Estimated by a model fitted to DFT

Task: estimate the surrogate r2SCAN result for the 0 state of Ge_Ga–V_Ga pair in GaSb (F-43m) (zinc-blende).
Answer: migration enthalpy 1.59 eV

Q: What does estimated HSE06 give for the nearest-neighbour configuration of substitutional Li on the Hf site and La substituting for Hf in ferroelectric orthorhombic HfO2?
A: The binding energy when E_F lies at mid-gap is -0.15 eV.

Q: What does estimated HSE06 hybrid DFT give for vanadium (V, which isn't a vacancy) on Si's site next to Zn on C's site in 4H-SiC (P63mc)?
A: The binding energy (positive if they attract) (between neutral defects) is 1.77 eV.

Task: estimate the estimated HSE06 result for the nearest-neighbour configuration of a single Cr interstitial and Ni at an interstitial site in silicon.
Answer: stabilization energy of the pair in Cr_i(0) + Ni_i(0) → Cr_i–Ni_i(0) 0.3 eV